Estimated by a model fitted to DFT

According to ML-estimated r2SCAN+rVV10, HfB₂(0001) covered by Ti₃SiC₂(0001) has a work of separation of 7.81 J/m².
According to ML-estimated r2SCAN+rVV10, V(100) covered by PmPo(100) has a work of separation of 2.11 J/m².
According to ML-estimated r2SCAN+rVV10, NbRu(110) covered by BaPd(010) has a work of separation of 1.95 J/m².
At the ML-estimated r2SCAN+rVV10 level, R-3m Y2C(0001) on R-3m KLaS2(10-14) (remark: this method failed a lab check: work of separation) shows a work of separation of 0.84 J/m².
At the ML-estimated r2SCAN+rVV10 level, FeNi(100) covered by IrO₂(100) shows a work of separation of 4.25 J/m².
At the ML-estimated r2SCAN+rVV10 level, GaPO₄(10-10) covered by Pd₃Sn(111) (remark: this method failed a lab check: work of separation) shows a work of separation of 0.6 J/m².
At the ML-estimated r2SCAN+rVV10 level, GeSe(100) covered by PtCoO₂(01-12) (remark: this method failed a lab check: work of separation) shows a work of separation of 0.96 J/m².
According to ML-estimated r2SCAN+rVV10, Co₂MnSi(110) covered by CuAu(101) has a work of separation of 3.02 J/m².